formula & symmetry & method & predicted band gap [eV] \\
\hline
RbUBr5 (rubidium uranium bromide) & C2/c & ML-r2SCAN+U & 1.7 \\
Zr8V16Zn21Ag3 & C2/m & ML-r2SCAN & 0.0 \\